Neither calculated nor measured, every value below is a machine-learned model's estimate of what the named method would find. Some random noise has been added.

Entry for one Se atom in place of a host Si atom sitting between the a-ScTaO4 film and the Si(100) surface (remark: an idealized interface; a learned potential made the glass): surrogate DFT-r2SCAN bulk-to-interface transfer energy (dopant energy at the best interface site minus that in the semiconductor) = -2.42 eV.
We consider an interface between Be5Au (relaxed from COD 1510596) and Si(100) containing substitutional In (remark: an idealized interface), for which the surrogate DFT-r2SCAN segregation energy (dopant energy at the best interface site minus that inside the semiconductor) is -2.1 eV.
The surrogate DFT-r2SCAN dopant segregation energy (positive if the dopant prefers the semiconductor interior to every interface site) for In substituting for Si at the interface of Si(111) with an overlayer of W5Si3 (remark: an idealized interface) is -1.00 eV.
As for Bi occupying one Si site sitting between the TaNi2Ga (relaxed from COD 1522471) film and the Si(110) surface (remark: an idealized interface), the interfacial dopant segregation energy with surrogate DFT-r2SCAN comes out at -1.2 eV.
Property: dopant segregation energy; system: the Ni2Si/Ge(110) interface with an extra Pd atom between lattice sites (remark: an idealized interface); surrogate DFT-r2SCAN value: -1.6 eV.
We report the surrogate DFT-r2SCAN interfacial segregation energy (energy at the preferred interface site, taking the semiconductor interior as zero) for the LaCu2 (relaxed from COD 1524225)/Ge(110) heterointerface hosting a substitutional Bi atom (remark: an idealized interface) as about -1.46 eV.
With exchange and correlation described by surrogate DFT-r2SCAN, the dopant segregation energy for interstitial Ru at the interface between a-Sc0.9Al0.1O1.5 and Si(100) (remark: an idealized interface; a learned potential made the glass) is about -0.2 eV.
Surrogate DFT-r2SCAN | an interstitial Al atom where Cr meets Si(100) (remark: an idealized interface) | segregation energy (best interface site versus semiconductor bulk, negative values favour pile-up) | -3.23 eV
The predicted dopant segregation energy for an interstitial Pt atom placed at the a-Zr0.9Y0.1O1.95-on-Si(100) interface (remark: an idealized interface; a learned potential made the glass), using surrogate DFT-r2SCAN, is 0.1 eV.
Within the surrogate DFT-r2SCAN approximation, the interface segregation energy for an interstitial O atom where a-HfO2 meets Si(100) (remark: an idealized interface; a learned potential made the glass) takes the value -0.9 eV.
The surrogate DFT-r2SCAN functional places the energy of segregation (dopant at the optimal interface site minus dopant in the semiconductor) for Be on the Si sublattice at the interface of Ta2Si on Si(100) (remark: an idealized interface) at -2.1 eV.
System: an extra Mn atom between lattice sites at the plane of contact between YGe and Si(100) (remark: an idealized interface); functional: surrogate DFT-r2SCAN; best-site segregation energy: about -2.1 eV.
Evaluating the best-site segregation energy (interface minus semiconductor interior) for a single Mo interstitial at an interface site in the TaGe2/Ge(111) stack (remark: an idealized interface) with surrogate DFT-r2SCAN gives about -4.2 eV.
